Rough figures, taken from calculations and perturbed at random.

For Hf_Zr-H_i in monoclinic zirconium oxide (P21/c, No. 14), approximate PBE0 gives the E(1−/1+) - E_VBM as 4.33 eV.
If you need the E(1−/0) - E_VBM for F_O-W_Hf in HfZrO4 (HZO) (Pc, No. 7, ordered mixed crystal), approximate r2SCAN meta-GGA gives about 3.73 eV.
System: C_P-P_In in cubic indium(III) phosphide (F-43m, No. 216); functional: approximate r2SCAN meta-GGA; E(0/1+) - E_VBM: about 1.1 eV.
The approximate PBE0 E(2+/3+) - E_VBM for N on O's site next to a vacancy of Al in θ-Al2O3 (C2/m) (remark: N_O–v_Al(+2) can rearrange into a lower defect; N_O–v_Al can rearrange into a lower defect) is about 2.7 eV.
The approximate HSE06 hybrid DFT functional places the E(1−/0) - E_VBM for V_Hf-H_i in monoclinic hafnium dioxide (remark: the host may rearrange around v_Hf–H_i(0)) at about 1.81 eV.
